{"compound": "hexagonal InGaO3(0001)/t-HfO2(100) interface", "method": "ML-r²SCAN+rVV10 with HSE06 band edges", "valence band lineup (InGaO3 measured from HfO2) [eV]": -0.62}
{"compound": "Fm-3m CaF2(110) on Cmc21 Si2N2O(110)", "method": "ML-r²SCAN+rVV10 with HSE06 band edges", "valence band lineup (CaF2 measured from Si2N2O) [eV]": -3.34}